Surrogate-model predictions

Compound & Theory & Remark & Result \\
\hline
Ti$_5$Si$_3$ (0001)/Cs$_2$O (0001) interface & ML-r2SCAN+rVV10 & this method failed a lab check: work of separation & interface separation energy 1.59 J/m2 \\
Li (110) coating on ZrO$_2$ (210) (polar orthorhombic hafnia type) & ML-r2SCAN+rVV10 & this method failed a lab check: a work of adhesion's change between two substrates & work of interfacial separation per unit area 1.5 J/m2 \\
β-Co (111)/Rh (110) interface & ML-r2SCAN+rVV10 & - & interface separation energy 4.1 J/m2 \\
Mo$_2$B (101)/Nb$_3$Te (111) interface & ML-r2SCAN+rVV10 & - & interface separation energy 4.77 J/m2 \\
Fe (110)/GaP (100) interface & ML-r2SCAN+rVV10 & this method failed a lab check: work of separation & interface separation energy 2.9 J/m2 \\
TaO$_2$ (100)/V$_3$B$_2$ (100) interface & ML-r2SCAN+rVV10 & - & interface separation energy 2.46 J/m2 \\
WC (11$\bar{2}$0)/LaPd$_3$ (111) interface & ML-r2SCAN+rVV10 & - & interface separation energy 3.57 J/m2 \\
Pmmn Ag3Sn(001) on Pm-3m FeRh(100) & ML-r2SCAN+rVV10 & - & interface separation energy 2.84 J/m2 \\
Ni$_3$P (110)/SrBi$_2$O$_4$ (100) interface & ML-r2SCAN+rVV10 & this method failed a lab check: work of separation & interface separation energy 0.63 J/m2 \\
Au (001) coating on HfO$_2$ (001) (baddeleyite type) & ML-r2SCAN+rVV10 & this method failed a lab check: a work of adhesion's change between two substrates & work of interfacial separation per unit area 0.82 J/m2 \\
I41/amd Mo2N(100) on Fm-3m Au(100) & ML-r2SCAN+rVV10 & - & interface separation energy 3.09 J/m2 \\
Bi (0001) coating on rutile-type MgF$_2$ (100) & ML-r2SCAN+rVV10 & this method failed a lab check: a work of adhesion's change between two substrates & work of interfacial separation per unit area 0.2 J/m2 \\
TiN (001) coating on Sr-terminated orthorhombic perovskite-type SrHfO$_3$ (010) & ML-r2SCAN+rVV10 & this method failed a lab check: a work of adhesion's change between two substrates & work of interfacial separation per unit area 1.05 J/m2 \\
P63/mmc PtSn(10-11) on Fm-3m Au(100) & ML-r2SCAN+rVV10 & - & interface separation energy 2.33 J/m2 \\
Mo$_2$C (010)/TaSb$_2$ (10$\bar{1}$) interface & ML-r2SCAN+rVV10 & - & interface separation energy 2.27 J/m2 \\
Bi (0001) coating on wolframite-type InTaO$_4$ ($\bar{1}$11) & ML-r2SCAN+rVV10 & this method failed a lab check: a work of adhesion's change between two substrates & work of interfacial separation per unit area 0.43 J/m2 \\
Re(0001) on Ti2N(101) (anti-rutile structure) & ML-r2SCAN+rVV10 & this method has passed no lab check, and failed one on pairs that react & work of interfacial separation per unit area 3.87 J/m2 \\
P-31c Ti6O(0001) on Fm-3m ThN(100) & ML-r2SCAN+rVV10 & - & interface separation energy 2.73 J/m2 \\
Be (10$\bar{1}$0)/LaBr$_3$ (11$\bar{2}$0) interface & ML-r2SCAN+rVV10 & this method failed a lab check: work of separation & interface separation energy 0.39 J/m2 \\
P21/m TaSe3(10-1) on P63/mmc Ti3AlC2(0001) & ML-r2SCAN+rVV10 & - & interface separation energy 2.72 J/m2 \\
Mo$_3$Si (111)/Be (0001) interface & ML-r2SCAN+rVV10 & - & interface separation energy 4.02 J/m2 \\
LaGa$_2$ (0001)/cubic ZnS (111)B interface & ML-r2SCAN+rVV10 & this method failed a lab check: work of separation & interface separation energy 2.14 J/m2 \\
Cmcm TaB(010) on P42/mmc PtS(101) & ML-r2SCAN+rVV10 & this method failed a lab check: work of separation & interface separation energy 4.06 J/m2 \\
Ca$_3$WO$_6$ (001)/Pb$_2$O$_3$ (10$\bar{1}$) interface & ML-r2SCAN+rVV10 & - & interface separation energy 1.29 J/m2 \\